Estimated by a model fitted to DFT

Compound	Functional	Remark	Interface separation energy [J/m^2]
I-4 Ti3Ge(110) on I41/amd Sn(110)	ML-r2SCAN+rVV10	-	2.17
magnesium stannide (111) covered by NbIr₃(111)	ML-r2SCAN+rVV10	this method failed a lab check: work of separation	2.43